Predictions of a model fitted to DFT for known or invented materials (not first-principles results)

CsBaSnNbO6 (space group P4/nmm)
functional: ML-DD-r2SCANH with spin-orbit coupling
predicted band gap: 5.10 eV

C38H34N6 (space group P-1)
functional: ML-DD-RSH-CAM with spin-orbit coupling
predicted band gap: 4.49 eV